Estimated by a model fitted to DFT

* face-centered cubic Au(100)/Cu3Au-type NbIr3(110) interface: estimated r2SCAN+rVV10 work of separation 3.73 J/m^2
* orthorhombic Sb2S3(101)/cubic RbF(100) interface: estimated r2SCAN+rVV10 work of separation 0.27 J/m^2